Estimates for ideal, clean interfaces

I4/mcm Ta2B(001) on P4mm PbTiO3(100) / ML-estimated r2SCAN+rVV10 (remark: this method failed a lab check: work of separation) / interface separation energy 3.3 J m⁻²